Formula & Functional & Remark & Result \\
\hline
Al$_{0.0625}$Ga$_{0.9375}$P/In$_{0.25}$Al$_{0.625}$Ga$_{0.125}$As$_{0.1875}$P$_{0.8125}$ heterostructure (substrate: GaAs(001)) & ML-HSE06+SOC & this method failed a lab check & conduction band offset of In$_{0.25}$Al$_{0.625}$Ga$_{0.125}$As$_{0.1875}$P$_{0.8125}$ with respect to Al$_{0.0625}$Ga$_{0.9375}$P 0.02 eV \\
Cd$_{0.875}$Mg$_{0.125}$Se/GaAs$_{0.1875}$Sb$_{0.8125}$ heterostructure (substrate: InAs$_{0.4375}$P$_{0.5625}$(001)) & ML-HSE06+SOC & this method failed a lab check & conduction band offset of GaAs$_{0.1875}$Sb$_{0.8125}$ with respect to Cd$_{0.875}$Mg$_{0.125}$Se 0.49 eV \\